Surrogate-model predictions

formula & method & W$_{sep}$ [J m-2] \\
\hline
4H SiC(10-10) on I41/amd ThSiO4(110) & ML-r2SCAN+rVV10 & 1.65 \\